Approximate values from a learned model for possibly hypothetical materials

Calculations on Hf2VTe2Ru6S4 in #156 with ML-DFT-r2SCAN yield a states at the Fermi level of 0.334 per eV per atom. Calculations on Ca2AlIn10Sn in I-4m2 with ML-DFT-r2SCAN yield a states at the Fermi level of 0.426 per eV per atom.